## CuBa2Sb2 (C2/m)
ML-r2SCAN+rVV10 results
permittivity at 633 nm (ε2): 14.8

## colquiriite AlCaLiF6
ML-HSE06 results
estimated least direct gap: 9.52 eV